These calculated values have been blurred a little, so none is exact

With approximate hybrid DFT (HSE06), we obtain for In on Sn's site next to Zn on Sn's site in rutile SnO2 [P42/mnm] (remark: the host may rearrange around In_Sn–Zn_Sn(0); the host may rearrange around In_Sn–Zn_Sn(-1)) a transition level above valence band (0/-1) of 1.8 eV.
With approximate hybrid DFT (HSE06), we obtain for the F-Sn pair (F$_{O}$–Sn$_{Si}$) in alpha-quartz SiO$_2$ [P3$_2$21, No. 154] a transition level above valence band (+1/0) of 3.82 eV.
With approximate hybrid DFT (HSE06), we obtain for the F-N pair (F$_{O}$–N$_{O}$) in cubic Sc$_2$O$_3$ a transition level above valence band (+1/0) of 2.05 eV.
Calculations on Na on Cu's site next to Zn on Cu's site in Cu2O [Pn-3m] with approximate hybrid DFT (HSE06) yield a transition level above valence band (0/-1) of 2.2 eV.
Calculations on the Ca-H pair (Ca$_{Y}$–H$_{i}$) in C-type Y$_2$O$_3$ with approximate hybrid DFT (HSE06) yield a transition level above valence band (+1/0) of 0.49 eV.
Calculations on the B-Be pair (B$_{C}$–Be$_{Si}$) in 4H-SiC with approximate hybrid DFT (HSE06) (remark: B_C–Be_Si can rearrange into a lower defect) yield a transition level above valence band (-2/-3) of 3.11 eV.
With approximate hybrid DFT (HSE06), we obtain for the S-Si pair (S$_{N}$–Si$_{Al}$) in wurtzite AlN [P6$_3$mc, No. 186] a transition level above valence band (+2/+1) of 4.26 eV.
With approximate hybrid DFT (HSE06), we obtain for the C-N pair (C$_{O}$–N$_{O}$) in monoclinic ZrO$_2$ [P2$_1$/c, No. 14] (remark: a level of C_O–N_O may be missing) a transition level above valence band (+5/+3) of 2.52 eV.